# Values estimated by a neural network for known or invented materials

SrCa2Ni (Cmcm, No. 63), (111) facet
functional: an ML model of the study of adsorption in HSE06+D4 (starting from r2SCAN's structures)
adsorption energy of H by HSE06+D4: -0.86 eV